Estimated by a model fitted to DFT

[surrogate HSE06] ferroelectric orthorhombic hafnia, Be on the Hf site paired with Ca on the Hf site (remark: shallow levels aren't counted): charge-state transition level (1+/0) under the CBM = 5.3 eV